Approximate values from a learned model (not simulated directly)

With ML-DFT (r2SCAN), we obtain for MgPdAg2 in No. 123 a bulk resistivity times mean free path along the axis where the product is largest of 17.7 ×10⁻¹⁶ Ω m².
Calculations on Hf2AuZn2 in No. 127 with ML-DFT (r2SCAN) yield a bulk resistivity times mean free path along the axis where the product is largest of 32.8 ×10⁻¹⁶ Ω m².
Calculations on Sn2GaAl3 in No. 115 with ML-DFT (r2SCAN) yield a bulk resistivity times mean free path along the axis where the product is largest of 12.6 ×10⁻¹⁶ Ω m².
Calculations on BaAg2ZnGa in No. 194 with ML-DFT (r2SCAN) yield a bulk resistivity times mean free path along the axis where the product is largest of 27.0 ×10⁻¹⁶ Ω m².